Estimates, from a fitted model

For each compound: ML-estimated energy gap [eV]; ML-estimated fusion temperature [K]; ML-estimated Debye temperature [kelvins]; ML-estimated linear coefficient of thermal expansion [10⁻⁶/K]; ML-estimated bulk modulus [GPa]
Ge₃P₃C: 1.39, 960, 329, 10, 40.1
Cl₁₄Cs₆K₂PdZn₂: 2.58, 740, 159, 33, 16.8
rubidium strontium fluoride: 10.25, 1400, 295, 22, 42.7
Li₀.₉₂Cu₀.₀₈LaSiS₄: 3.25, 1400, 314, 13, 51
Ca₀.₉Sr₀.₁GaSnH (No. 156): 0.63, 890, 298, 17, 43.6
F-43m GaP0.71Sb0.29: 1.72, 1300, 373, 5.7, 78
Na₀.₀₁Li₀.₉₉I: 6.00, 740, 197, 58, 19.9
ordered CdTe₀.₅Se₀.₅ (No. 186): 1.46, 1400, 168, 4.4, 47.3
ZnS₃ (No. 113): 2.56, 810, 284, 13, 33.4
NiKI₃: 1.54, 840, 126, 31, 16.0
Cs₁₂P₄S₁₃: 3.51, 940, 141, 31, 15.8
LiCdBSe2S: 2.85, 980, 237, 10, 46.2
SnBi₂S₄: 0.78, 1000, 204, 15, 40.2
SrAg₂GeSe₄ (No. 121): 1.36, 1100, 175, 15, 41.2
CuTm₂Se₂S₂O₁₄: 3.38, 1100, 348, 12, 51
ZnCaSe2: 2.83, 1500, 264, 15, 51
In₀.₀₈Ga₀.₉₂As (No. 216): 1.29, 1300, 330, 6.3, 72
Al8Ga4Si3C12: 2.34, 1800, 723, 7.2, 173
PtNa₂Se₂S₄: 1.68, 750, 204, 24, 26.0
ErLiBaS₃: 3.30, 1800, 286, 15, 53
KRbO: 2.70, 900, 218, 29, 29.7
Na₀.₉₆Li₀.₀₄TlO₂: 2.46, 1300, 305, 18, 86
As₂₁S₈: 1.58, 630, 198, 24, 17.6
TmCu1.5Ag1.5Te3: 0.47, 1200, 176, 15, 49.3
Pt₀.₇Hf₀.₃S₂: 1.28, 1400, 223, 10, 46.2
Yb0.8Cr0.2CeS3: 1.21, 1800, 281, 14, 77
Pbcm FeBi4Sb2S10: 0.73, 970, 206, 14, 37.1
Cu₂Y₅Cs₃S₁₀: 2.18, 1500, 268, 15, 54
Cr₂O₆Zn₃: 2.94, 2100, 493, 9, 183
NaZn2InSn2S6: 2.17, 1000, 237, 13, 36.1
Ba₂Sb₂W₂O₁₁: 3.52, 1400, 267, 11, 58
Zn₃K₂Si₂S₈: 3.81, 1100, 270, 17, 29.2